1. orthorhombic AgMg2GaS4 (space group Pmn21), V_Ag migration, ion charge: 1, path: the easiest: ML-r2SCAN on a learned potential's paths migration barrier E_m 1.14 eV
2. filled β-Mn-type Mo3Re2C (211): an ML model of the study of adsorption in HSE06 (starting from r2SCAN+rVV10's structures) energy of hydrogen adsorption with the Heyd–Scuseria–Ernzerhof (HSE06) functional -1.10 eV
3. cubic MgZrOsSn (space group F-43m): ML-HSE06 optical dielectric constant 18.3
4. trigonal Fr2PbF6 (space group P-3m1): ML-r2SCAN0 predicted E_gap 6.89 eV